Surrogate-model predictions

{"formula": "Pm-3m PdCu3(100) on P63/mmc LaSeF(10-10)", "xc": "ML-estimated r²SCAN+rVV10", "remark": "this method failed a lab check: work of separation", "work of separation [J m⁻²]": 0.5}
{"formula": "L12 NbRh3(100)/triclinic CaGe2O5(010)", "xc": "ML-estimated r²SCAN+rVV10", "remark": "this method failed a lab check: work of separation", "work of separation [J m⁻²]": 2.09}